Surrogate-model predictions

Within surrogate HSE, a gallium interstitial neighboring fluorine at an interstitial site in wurtzite GaN is found to have an E_b (neutral pair from neutral constituents, positive means attraction) of 3.63 eV. Within estimated HSE, an yttrium atom occupying an aluminum lattice site neighboring a magnesium atom occupying an aluminum lattice site in rhombohedral AlLaO₃ is found to have an E_b (Mg_Al (q = -1) + Y_Al (q = 0) ⇌ (Mg_Al–Y_Al) (q = -1), positive means attraction) of 0.04 eV. Within ML-HSE, Se on O's site next to interstitial Fe in θ-Al2O3 (C2/m) is found to have an E_b (neutral pair from neutral constituents, positive means attraction) of 0.33 eV. A titanium atom occupying a lanthanum lattice site neighboring a selenium atom occupying an oxygen lattice site in hexagonal La₂O₃ (P3̄m1) was studied in ML-predicted HSE, where its E_b (Se_O (q = +2) + Ti_La (q = +1) ⇌ (Se_O–Ti_La) (q = +3), positive means attraction) equals 0.79 eV.